Estimated by a model fitted to DFT

formula	symmetry	case	functional	result
alpha-Al2O3	R-3c	fluorine substituting for oxygen next to lithium substituting for aluminum	surrogate HSE06	E_B (neutral) 8.03 eV
Si	-	complex of vanadium in an interstitial position and Te on a lattice site	ML-HSE06	binding energy for neutral defects (energy released on pairing) 0.98 eV
BN	F-43m	C_B-Lu_B pair	estimated HSE06	binding energy, neutral complex from neutral partners 0.81 eV
HfSiO4	I41/amd	Y_i in the +3 charge state, zircon-type	ML-predicted r2SCAN	migration enthalpy 1.05 eV